Estimates, from a fitted model

ML-estimated enthalpy of formation ΔH_f [eV/atom]:
hexagonal trisilver phosphide (No. 194): 0.02
In<sub>4</sub>Zn<sub>7</sub>: -0.02
Ce<sub>2</sub>O<sub>11</sub>Se<sub>4</sub>: -1.91
Au<sub>3</sub>Y: -0.66
Gd<sub>4.7</sub>La<sub>0.3</sub>Sb<sub>3</sub>: -1.12
Ca<sub>3</sub>Se<sub>8</sub>V<sub>2</sub>: -1.30
KMn<sub>13</sub>: 0.03
Te3In: -0.24
La2CeAlZnCo9: -0.23
Al<sub>4</sub>Y<sub>9</sub>: -0.38
Br<sub>10</sub>Cd<sub>2</sub>K<sub>3</sub>Nd: -1.75
Ho3S3ClO10: -2.59
InO<sub>3</sub>Sc: -2.92
Ca<sub>4</sub>O<sub>13</sub>Te<sub>2</sub>V<sub>2</sub>: -2.57
TlCu3Se2: -0.22
Nb2Ga: -0.27
Al<sub>12</sub>V: -0.12
AlCs3Cl6: -2.23
SbZr<sub>3</sub>: -0.63
Cd<sub>2</sub>Pb: 0.04
Fe2SiO4F2: -2.44
Rb<sub>5</sub>Sb<sub>8</sub>: -0.40
CsPrO2: -2.83
O<sub>6</sub>Pr<sub>2</sub>S: -3.01